Estimates, from a fitted model

Columns: ML-estimated energy gap [electron volts]; ML-estimated enthalpy of formation [eV/atom]; ML-estimated melting point [kelvins]
Bi2S1.44Se1.56 0.70, -0.31, 999
OsS0.4Se1.6 1.35, -0.43, 1761
LaCdAgTe3 1.32, -0.9, 1243
MgAsN 2.05, -0.53, 1286
LiGaTeO 2.42, -1.4, 1094
SnS0.8Se1.2 1.51, -0.47, 924
LuCuO3 1.48, -2.3, 1780
TmAl3Cd4O10 3.75, -2.5, 1706
GaN0.9Sb0.1 1.86, -0.55, 1854
EuNaSbS4 (Ama2, No. 40) 1.49, -1.2, 1025
InBi0.03Sb0.97 0.17, -0.14, 776
ZnAgAsS4 2.11, -0.36, 862
AgHgAlTe3 (Cm, No. 8) 1.19, -0.34, 1030
Mn0.7Zn0.3GeAs2 0.97, -0.21, 988
CaYbPO 1.81, -2.5, 2006
Na2Mn3(GeS4)2 2.60, -0.9, 1164